Surrogate-model predictions

ML-r2SCAN+rVV10 gives Au(001) on C(001) (diamond structure) (remark: this method failed its lab check) a work of interfacial separation per unit area of 2.25 J m-2.
ML-r2SCAN+rVV10 predicts that a SrGa₄(103) [I4/mmm]/HfSi₂(001) [Cmcm] stack has an interface separation energy of 1.72 J m-2.
ML-r2SCAN+rVV10 gives an YGa₂(10-11) [P6/mmm]/SrZn₂P₂(0001) [P-3m1] stack (remark: this method failed a lab check: work of separation) an interface separation energy of 1.33 J m-2.
ML-r2SCAN+rVV10 predicts that a NiSi(111) [Pnma]/DyH₂(110) [Fm-3m] stack has an interface separation energy of 2.53 J m-2.
ML-r2SCAN+rVV10 predicts that a Sn(100) [I4₁/amd]/Ga₂O₃(10-11) [R-3c] stack (remark: this method failed a lab check: work of separation) has an interface separation energy of 0.86 J m-2.
ML-r2SCAN+rVV10 predicts that a SrPo(100) [Fm-3m]/CaF₂(111) [Fm-3m] stack has an interface separation energy of 0.32 J m-2.
ML-r2SCAN+rVV10 gives a NiSi₂(110) [Fm-3m]/Bi₄Si₃O₁₂(110) [I-43d] stack (remark: this method failed a lab check: work of separation) an interface separation energy of 0.81 J m-2.
ML-r2SCAN+rVV10 gives an InP(111)B [F-43m]/Se(10-10) [P3₁21] stack an interface separation energy of 0.85 J m-2.
ML-r2SCAN+rVV10 gives Cmcm YSi(010) on Ibam Ti6Ge5(011) an interface separation energy of 2.18 J m-2.
ML-r2SCAN+rVV10 gives F-43m GaAs(111)B on Fm-3m Na2S(111) an interface separation energy of 0.82 J m-2.
ML-r2SCAN+rVV10 gives an Ag(100) [Fm-3m]/Ni₃P(110) [I-4] stack an interface separation energy of 2.1 J m-2.
ML-r2SCAN+rVV10 predicts that Be(0001) on a BaF₂(110) substrate (remark: this method failed a lab check: a work of adhesion's change between two substrates) has a work of interfacial separation per unit area of 0.28 J m-2.
ML-r2SCAN+rVV10 gives a Bi(0001) [R-3m]/MgAu(100) [Pm-3m] stack an interface separation energy of 0.94 J m-2.
ML-r2SCAN+rVV10 predicts that a MoP(10-10) [P-6m2]/TiRe(111) [Pm-3m] stack has an interface separation energy of 4.49 J m-2.
ML-r2SCAN+rVV10 gives a MnAs(10-10) [P6₃/mmc]/Sr₂ZnN₂(001) [I4/mmm] stack (remark: this method failed a lab check: work of separation) an interface separation energy of 0.72 J m-2.
ML-r2SCAN+rVV10 gives Fm-3m Mg2Sn(111) on Pm-3m CsPbCl3(100) an interface separation energy of 0.65 J m-2.
ML-r2SCAN+rVV10 predicts that a Zr₃O(0001) [R-3c]/BiNbO₄(010) [Pnna] stack (remark: this method failed a lab check: work of separation) has an interface separation energy of 2.14 J m-2.
ML-r2SCAN+rVV10 predicts that a SrTl(100) [Pm-3m]/Na₄OI₂(001) [I4/mmm] stack (remark: this method failed a lab check: work of separation) has an interface separation energy of 0.25 J m-2.
ML-r2SCAN+rVV10 predicts that Pnma YScO3(100) on Fddd Sc2Se3(001) has an interface separation energy of 1.38 J m-2.
ML-r2SCAN+rVV10 predicts that a CuI(10-10) [P6₃mc]/BaPdS₂(010) [Cmcm] stack has an interface separation energy of 0.35 J m-2.
ML-r2SCAN+rVV10 predicts that a TaNi₂(112) [I4/mmm]/Ta₂Ni(211) [I4/mcm] stack has an interface separation energy of 5.3 J m-2.
ML-r2SCAN+rVV10 predicts that a Cu₂CdGeSe₄(001) [I-42m]/KMgF₃(110) [Pm-3m] stack has an interface separation energy of 0.35 J m-2.
ML-r2SCAN+rVV10 gives a PrHg(111) [Pm-3m]/TbMg(111) [Pm-3m] stack an interface separation energy of 2.52 J m-2.
ML-r2SCAN+rVV10 predicts that a Ho(10-10) [P6₃/mmc]/YGe₃(010) [Cmcm] stack has an interface separation energy of 3.35 J m-2.